| Formula | Space group | Functional | Electron-phonon resistivity at 300 K [micro-ohm cm] |
|---|---|---|---|
| HfMoN2 | P4/mmm | ML-r2SCAN meta-GGA | 28.6 |
| ScAlAg6Sb2P | Cmme | ML-PBEsol+SOC | 30.3 |
| Y2Cu5Bi | Cmcm | ML-r2SCAN meta-GGA | 37.8 |
| Tm11S14 | C2/m | ML-r2SCAN meta-GGA | 40.1 |
| LaAu4Sb | Pm-3m | ML-r2SCAN meta-GGA | 44.2 |
| Ti6SiP4 | Cmcm | ML-r2SCAN meta-GGA | 71 |
| Ti5Sn2C3 | P-3m1 | ML-DFT (PBEsol) | 14.0 |
| Mn3Ca | Pm-3n | ML-r2SCAN meta-GGA | 80 |
| Sc2RuSi2 | P4/mbm | ML-r2SCAN meta-GGA | 40.8 |
| Sn3Ge4 | Im-3m | ML-r2SCAN meta-GGA | 18.2 |
| Fe8Rh | I4/mmm | ML-DFT (PBEsol) | 8.9 |
| SrIrIn | C2/m | ML-r2SCAN meta-GGA | 38.7 |
| Zr2MoO4 | Immm | ML-r2SCAN meta-GGA | 39.1 |
| Y2RuPtAl4 | Amm2 | ML-DFT (PBEsol) | 34.8 |
| Ni3Ge2 | Pnma | ML-DFT (PBEsol) | 20.1 |
| Y2Ti4Te3Pt12 | C2 | ML-r2SCAN meta-GGA | 76 |
| Mn8CNO2 | P-3m1 | ML-r2SCAN meta-GGA | 76 |
| La4AgGa | R-3m | ML-r2SCAN meta-GGA | 126 |
| Al6Zn4Ga3Cu2 | Fmmm | ML-r2SCAN meta-GGA | 9.2 |
| LiAu6Te | I4/mmm | ML-DFT (PBEsol) | 18.6 |
| Sr3Zn7Ga4 | Pc | ML-r2SCAN meta-GGA | 48 |
| V7Ge | Pm-3 | ML-r2SCAN meta-GGA | 92 |
| CuZn3C2 | P3m1 | ML-DFT (PBEsol) | 8.4 |
| ZrRu6P4 | P-6m2 | ML-r2SCAN meta-GGA | 54 |